Sc(0001)–TiO2-terminated SrTiO3(001) interface by ML-r2SCAN+rVV10 with HSE06 band edges → φBn -0.08 eV
Ni(001)–BaO(001) interface by ML-r2SCAN+rVV10 with HSE06 band edges → φBn 1.14 eV